These calculated values have been blurred a little, so none is exact

approximate HSE06 gives a H interstitial adjacent to an O interstitial (H<sub>i</sub>–O<sub>i</sub>) in hexagonal lanthana in P-3m1 a (−/+) level relative to the valence band maximum of 2.26 eV.

approximate HSE06 predicts that B substituting for Si adjacent to an O vacancy (B<sub>Si</sub>–V<sub>O</sub>) in α-quartz silica in P3<sub>2</sub>21 has an E<sub>bind</sub> for neutral pair from neutral constituents (> 0 is attractive) of 3.06 eV.

approximate HSE06 predicts that F substituting for O adjacent to a H interstitial (F<sub>O</sub>–H<sub>i</sub>) in cubic yttria has an E<sub>bind</sub> for (F<sub>O</sub>–H<sub>i</sub>)<sup>2+</sup> formed from F<sub>O</sub><sup>+</sup> + H<sub>i</sub><sup>+</sup> (> 0 is attractive) of -0.04 eV.

approximate HSE06 predicts that Al substituting for Si adjacent to N substituting for C (Al<sub>Si</sub>–N<sub>C</sub>) in 4H-silicon carbide has an E<sub>bind</sub> for E<sub>F</sub> at the VBM (> 0 is attractive) of 0.25 eV.

approximate HSE06 gives C on O's site next to C on O's site in bixbyite In2O3 in Ia-3 (remark: C_O(+6) may not be converged; a level of C_O–C_O may be missing) an E<sub>bind</sub> for E<sub>F</sub> at midgap (> 0 is attractive) of -0.6 eV.

approximate HSE06 predicts that C on O's site next to Y on Hf's site in HfO2 in Pca21 has a (2−/−) level relative to the valence band maximum of 3.04 eV.

approximate HSE06 gives N substituting for O adjacent to Ta substituting for Hf (N<sub>O</sub>–Ta<sub>Hf</sub>) in HZO in Pc (ordered arrangement of the alloy atoms) an E<sub>bind</sub> for (N<sub>O</sub>–Ta<sub>Hf</sub>)<sup>4+</sup> formed from N<sub>O</sub><sup>3+</sup> + Ta<sub>Hf</sub><sup>+</sup> (> 0 is attractive) of -0.73 eV.

approximate HSE06 gives N on O's site next to a vacancy of O in theta-Al2O3 in C2/m (remark: a lower state of N_O–v_O(+2) may be missing) an E<sub>bind</sub> for (N<sub>O</sub>–V<sub>O</sub>)<sup>2+</sup> formed from N<sub>O</sub><sup>0</sup> + V<sub>O</sub><sup>2+</sup> (> 0 is attractive) of 0.46 eV.